Estimates, from a fitted model

Table. ML-estimated temperature of fusion [K].
Ag9Bi5GeTe13 | 804
Yb0.4Tl0.6 | 1070
Pb2Se0.85I2O0.15 | 809
scandium bromide | 1009
CsGe3 | 787
BeGa2O4 | 1906
NdCd2 | 1307
Si2MoH10O6 | 529
SmSBr | 1451
AsCLiS | 683
MoPd4 | 1600
Lu3Al5Te12 | 1273
CrAg(SbS3)2 | 957
Cs2SF6 | 596
CuAg2Sn3I6Cl4 | 540
NiK2 | 577